Within an ML model of a dielectric-dependent hybrid with spin–orbit coupling, BaHf0.5Ti0.5O3/Ba0.5Sr0.5Zr0.75Sn0.25O3 on a (001) KTa0.5Nb0.5O3 substrate (remark: this method failed a lab check) is found to have a hole barrier from the first layer into the second of 0.41 eV.
KNbO3/PbTi0.25Ge0.75O3 on SrHf0.25Ti0.75O3(001) was studied in an ML model of a dielectric-dependent hybrid with spin–orbit coupling (remark: this method failed a lab check), where its hole barrier from the first layer into the second equals -0.88 eV.
Within an ML model of a dielectric-dependent hybrid with spin–orbit coupling, β-Al1.5In0.25Ga0.25O3/β-AlIn0.25Ga0.75O3 on a (010) β-Ga2O3 substrate (remark: this method failed a lab check) is found to have a hole barrier from the first layer into the second of -0.11 eV.
Within an ML model of a dielectric-dependent hybrid with spin–orbit coupling, NaSbO3/BaZr0.5Sn0.5O3 on a (001) SrTiO3 substrate (remark: this method failed a lab check) is found to have a hole barrier from the first layer into the second of -0.40 eV.
β-(Al0.375Ga0.625)2O3/β-Al1.25In0.25Ga0.5O3 on a (−201) β-Al0.5In0.25Ga1.25O3 substrate was studied in an ML model of a dielectric-dependent hybrid with spin–orbit coupling (remark: this method failed a lab check), where its hole barrier from the first layer into the second equals 0.04 eV.
BiIn0.75Lu0.25O3/LaAl0.25Lu0.75O3 on a (001) La0.5Bi0.5Al0.75Sc0.25O3 substrate was studied in an ML model of a dielectric-dependent hybrid with spin–orbit coupling (remark: this method failed a lab check), where its hole barrier from the first layer into the second equals 0.47 eV.
Within an ML model of a dielectric-dependent hybrid with spin–orbit coupling, β-Al0.5In0.25Ga1.25O3/β-(Al0.375Ga0.625)2O3 on a (−201) β-In0.5Ga1.5O3 substrate (remark: this method failed a lab check) is found to have a hole barrier from the first layer into the second of 0.17 eV.
Within an ML model of a dielectric-dependent hybrid with spin–orbit coupling, β-AlIn0.25Ga0.75O3/β-Al1.5In0.5O3 on β-Ga2O3(010) (remark: this method failed a lab check) is found to have a hole barrier from the first layer into the second of 0.15 eV.
PbTiO3/KNbO3 on a (001) LaScO3 substrate was studied in an ML model of a dielectric-dependent hybrid with spin–orbit coupling (remark: this method failed a lab check), where its hole barrier from the first layer into the second equals 0.82 eV.
KNbO3/PbHf0.75Ti0.25O3 on KNbO3(001) was studied in an ML model of a dielectric-dependent hybrid with spin–orbit coupling (remark: this method failed a lab check), where its hole barrier from the first layer into the second equals -0.84 eV.
Within an ML model of a dielectric-dependent hybrid with spin–orbit coupling, β-Ga2O3/β-(Al0.125Ga0.875)2O3 on a (−201) β-In0.25Ga1.75O3 substrate (remark: this method failed a lab check) is found to have a hole barrier from the first layer into the second of 0.01 eV.
BiGaO3/La0.5Y0.5Al0.5Lu0.5O3 on a (001) BiGa0.75In0.25O3 substrate was studied in an ML model of a dielectric-dependent hybrid with spin–orbit coupling (remark: this method failed a lab check), where its hole barrier from the first layer into the second equals 0.75 eV.
NaNbO3/PbTiO3 on a (001) K0.5Na0.5TaO3 substrate was studied in an ML model of a dielectric-dependent hybrid with spin–orbit coupling (remark: this method failed a lab check), where its hole barrier from the first layer into the second equals -1.13 eV.
NaTaO3/Ba0.5Pb0.5Sn0.25Ti0.75O3 on a (001) SrTiO3 substrate was studied in an ML model of a dielectric-dependent hybrid with spin–orbit coupling (remark: this method failed a lab check), where its hole barrier from the first layer into the second equals -1.13 eV.
β-Al0.75In0.5Ga0.75O3/β-Al1.25Ga0.75O3 on β-Al0.75In0.5Ga0.75O3(001) was studied in an ML model of a dielectric-dependent hybrid with spin–orbit coupling (remark: this method failed a lab check), where its hole barrier from the first layer into the second equals 0.23 eV.
β-Al0.25In0.25Ga1.5O3/β-Al0.5In0.5GaO3 on β-AlIn0.25Ga0.75O3(−201) was studied in an ML model of a dielectric-dependent hybrid with spin–orbit coupling (remark: this method failed a lab check), where its hole barrier from the first layer into the second equals -0.30 eV.